Task: estimate the ML-r2SCAN and r2SCAN+rVV10 result for CdZnMgS3 (space group I-4m2).
Answer: low-frequency dielectric constant 8

Task: estimate the ML-r²SCAN result for Ta2O5 (space group Pbam).
Answer: low-frequency dielectric constant 34

Task: estimate the ML-r2SCAN+U, with HSE06's ε∞ result for LiCu2GaTi2O8 (space group Imm2).
Answer: low-frequency dielectric constant 25

Q: What does ML-r²SCAN give for LaNiON (space group Pca21)?
A: The low-frequency dielectric constant is 25.

Q: What does ML-r²SCAN give for AgNH3I (space group P21/m)?
A: The low-frequency dielectric constant is 7.

Q: What does ML-r2SCAN0 give for SnMgO2F2 (space group Pmma)?
A: The low-frequency dielectric constant is 8.

Task: estimate the ML-r2SCANh result for Rb2NbO6As (space group C2/c).
Answer: low-frequency dielectric constant 10

Q: What does ML-r²SCAN give for BaTa2O3(PO4)2 (space group C2/c)?
A: The low-frequency dielectric constant is 17.

Q: What does ML-r2SCAN and r2SCAN+rVV10 give for AlAsSe4 (space group C2/c)?
A: The low-frequency dielectric constant is 7.

Task: estimate the ML-r2SCAN and r2SCAN+rVV10 result for BeNaP (space group P4/nmm).
Answer: low-frequency dielectric constant 12

Task: estimate the ML-r2SCAN and r2SCAN+rVV10 result for SnK2As2 (space group Ibam).
Answer: low-frequency dielectric constant 11

Q: What does ML-r2SCAN and r2SCAN+rVV10 give for ordered MgTe0.5Se0.5 (space group P-4m2)?
A: The low-frequency dielectric constant is 7.

Task: estimate the ML-r2SCAN+U, with HSE06's ε∞ result for Sr2AlSbO5 (space group Pca21).
Answer: low-frequency dielectric constant 11

Q: What does ML-r²SCAN give for AlN3O9 (space group P-3c1)?
A: The low-frequency dielectric constant is 4.3.

Task: estimate the ML-r2SCANh result for La7AcP8O32 (space group C2/c).
Answer: low-frequency dielectric constant 13

Task: estimate the ML-r²SCAN result for SrCs2GeO4 (space group I-4).
Answer: low-frequency dielectric constant 10

Q: What does ML-r2SCAN+U and HSE06 give for YCr2GaF12 (space group Pm)?
A: The low-frequency dielectric constant is 6.2.

Task: estimate the ML-r2SCANh result for SnNiK2O4 (space group C2).
Answer: low-frequency dielectric constant 9

Task: estimate the ML-r²SCAN result for Mg11TlSe4S8 (space group P1).
Answer: low-frequency dielectric constant 8

Task: estimate the ML-PBEsol+U result for KNaCd2Hg2F10 (space group P-1).
Answer: low-frequency dielectric constant 9

Task: estimate the ML-r2SCANh result for Li4TeO5 (space group P-1).
Answer: low-frequency dielectric constant 14

Q: What does ML-r²SCAN give for ZnScAsO (space group P4/nmm)?
A: The low-frequency dielectric constant is 33.

Task: estimate the ML-r²SCAN result for RhBiTeO6 (space group P1).
Answer: low-frequency dielectric constant 22

Q: What does ML-r2SCAN and HSE06 give for BaSrV2S2O12 (space group P-1)?
A: The low-frequency dielectric constant is 10.